{"formula": "Cu4CoS4", "sg": "I-42m", "xc": "ML-r²SCAN", "shear modulus [GPa]": 34.9}
{"formula": "Cs6OTeF2", "sg": "R-3", "xc": "ML-r²SCAN", "formation energy [eV/atom]": -1.88}
{"formula": "orthorhombic SnS (100) covered by rhombohedral AlF3 (01-12)", "xc": "ML-r2SCAN+rVV10 with HSE06 band edges", "valence offset (film less substrate) [eV]": -7.25}
{"formula": "Cs3Pb5ThF17(-3 1 3) surface", "sg": "P1", "xc": "ML-r²SCAN", "surface energy [J/m2]": 0.27}
{"formula": "NaBiTiO4", "sg": "P2_1/c", "xc": "ML-r2SCAN, without spin-orbit coupling, over all directions", "mean electron effective mass [m_e]": 1.40}
{"formula": "AlGaSb (Al fraction 0.8125)/AlGaSb (Al fraction 0.3125) heterostructure grown on InP(110)", "xc": "ML-HSE06+SOC", "remark": "this method failed a lab check", "hole barrier from the first layer into the second [eV]": -0.21}
{"formula": "GdB2 on AlAs(110)", "xc": "ML-r²SCAN", "interface energy [J/m²]": 0.43}
{"formula": "monolayer antimonene on IrO2(110)", "xc": "ML-r2SCAN+rVV10", "unrelaxed work of separation [J/m²]": 2.43}
{"formula": "cubic GeSe (100) covered by monoclinic ZrO2 (11-1)", "xc": "ML-r2SCAN+rVV10 with HSE06 band edges", "valence offset (film less substrate) [eV]": -3.91}
{"formula": "nickel tungstate (NiWO4)", "sg": "C2/m", "xc": "ML-r2SCAN+U", "shear modulus [GPa]": 59}
{"formula": "K2AuP", "sg": "Cmcm", "case": "Ba-on-K substitution (Ba_{K}), under the most favorable growth conditions for the defect", "xc": "ML-r2SCAN+rVV10 with HSE06 band edges", "remark": "further charges may be stable", "formation energy with Fermi level in mid gap [eV]": 0.21}
{"formula": "MnIn2F4", "sg": "I4/mmm", "xc": "ML-HSE06", "estimated band gap [eV]": 2.83}
{"formula": "Fe14Si7Ni8GeRu2", "sg": "P6/mmm", "xc": "ML-r²SCAN", "formation energy [eV/atom]": -0.26}
{"formula": "Ag2CdSnS4", "sg": "Pmn2_1", "case": "Ag vacancy (V_{Ag}) diffusion, ion charge: 1, path: the easiest", "xc": "ML-HSE06 on a learned potential's paths", "migration barrier [eV]": 0.64}
{"formula": "Ti2VN2", "sg": "Immm", "xc": "ML-r²SCAN", "formation energy [eV/atom]": -1.56}
{"formula": "CaSn3 on a 3C-SiC (100) substrate", "xc": "ML-r2SCAN with HSE06 band edges", "remark": "this method failed a lab check", "electron barrier [eV]": 0.29}